Surrogate-model predictions for real and hypothetical materials.

the hexagonal Sc5Pb3Te (11-22) surface in P63/mcm, no. 193 was studied in ML-r²SCAN, where its surface energy equals 0.9 J/m². Within ML-r²SCAN+rVV10, the (130) surface of Ca2LaNi in Cmcm is found to have a surface energy of 0.7 J/m². the hexagonal K3LaSi2O7 (10-10) surface in P63/mmc, no. 194 was studied in ML-r²SCAN, where its surface energy equals 0.7 J/m². The (10-12) surface of NaGdO2 in P63/mcm was studied in ML-r²SCAN, where its surface energy equals 1.0 J/m². Within ML-r²SCAN, the tetragonal Nb2Ge (3 3 2) surface in I4/mcm, no. 140 is found to have a surface energy of 2.2 J/m². The (001) surface of Nb6RhGa3 in Amm2 was studied in ML-r²SCAN, where its surface energy equals 2.2 J/m². Within ML-r²SCAN, the (10-11) surface of B7C6N7 in R3m is found to have a surface energy of 3.0 J/m². the orthorhombic KRbRu4O10 (0 0 1) surface in Pnma, no. 62 was studied in ML-r²SCAN, where its surface energy equals 0.3 J/m². Within ML-r²SCAN+rVV10, the (01-18) surface of MgSe in R-3m is found to have a surface energy of 0.5 J/m². the triclinic AuInTe2 (1 0 0) surface in P-1, no. 2 was studied in ML-r²SCAN+rVV10, where its surface energy equals 0.2 J/m². The (100) surface of NbCuReBr3Cl5 in P2/c was studied in ML-r²SCAN+rVV10, where its surface energy equals 0.1 J/m². The (201) surface of AgPtSe2 in C2/m was studied in ML-r²SCAN+rVV10, where its surface energy equals 0.6 J/m². Within ML-r²SCAN, the orthorhombic Li2Ca4SiTe3 (0 1 0) surface in Pmmn, no. 59 is found to have a surface energy of 0.5 J/m². Within ML-r²SCAN, the orthorhombic ZnFe5Al6 (0 0 1) surface in Cmmm, no. 65 is found to have a surface energy of 1.8 J/m². The (011) surface of S2O5 in P21/c was studied in ML-r²SCAN+rVV10, where its surface energy equals 0.1 J/m². Within ML-r²SCAN, the monoclinic lithium bisulfate (1 2 0) surface in P21/c, no. 14 is found to have a surface energy of 0.3 J/m².